ML-DFT-r2SCAN predicts that amorphous Sb35Na29In23Ga13 oxide (remark: a learned potential made the glass) has a static dielectric constant of 12.4.
ML-DFT-r2SCAN predicts that Al-Hf-Ba-O glass (cation ratio Al:Hf:Ba = 70:15:15) (remark: a learned potential made the glass) has a static dielectric constant of 10.7.
ML-DFT-r2SCAN gives amorphous In77Ga18Zn5 oxide (remark: a learned potential made the glass) a static dielectric constant of 15.4.
ML-DFT-r2SCAN gives amorphous Hf60Ge40 oxynitride with 8% N (remark: a learned potential made the glass) a static dielectric constant of 14.6.
ML-DFT-r2SCAN gives La-Si-Zr-O glass (cation ratio La:Si:Zr = 55:34:11) (remark: a learned potential made the glass) a static dielectric constant of 17.5.
ML-DFT-r2SCAN gives amorphous As62Se38 (remark: a learned potential made the glass) a static dielectric constant of 12.4.
ML-DFT-r2SCAN gives P-H-Ti glass (41 at.% H and 11 at.% Ti, balance P, 2.307 g/cm3) (remark: a learned potential made the glass) a static dielectric constant of 15.4.
ML-DFT-r2SCAN predicts that Ge-La-Se glass (30 at.% La and 15 at.% Se, balance Ge) (remark: a learned potential made the glass) has a static dielectric constant of 24.0.
ML-DFT-r2SCAN gives Nb-Hf-O glass (cation ratio Nb:Hf = 74:26) (remark: a learned potential made the glass) a static dielectric constant of 21.1.
ML-DFT-r2SCAN gives Sn-W-In-Zn-O glass (cation ratio Sn:W:In:Zn = 51:22:14:13) (remark: a learned potential made the glass) a static dielectric constant of 14.6.
ML-DFT-r2SCAN gives amorphous Ti55Nb26Sr11Zr8 oxide (remark: a learned potential made the glass) a static dielectric constant of 26.1.
ML-DFT-r2SCAN gives amorphous Sb26Sn11Ge8Se55 (remark: a learned potential made the glass) a static dielectric constant of 29.6.
ML-DFT-r2SCAN gives amorphous N52Si48 oxynitride with 5% N (remark: a learned potential made the glass) a static dielectric constant of 5.49.
ML-DFT-r2SCAN gives Ti-Sr-Zr-O glass (cation ratio Ti:Sr:Zr = 81:11:8) (remark: a learned potential made the glass) a static dielectric constant of 28.1.
ML-DFT-r2SCAN gives amorphous B52W48 oxynitride with 26% N (remark: a learned potential made the glass) a static dielectric constant of 9.0.
ML-DFT-r2SCAN predicts that Se-Ge-In-As glass (23 at.% Ge, 13 at.% In and 8 at.% As, balance Se) (remark: a learned potential made the glass) has a static dielectric constant of 15.0.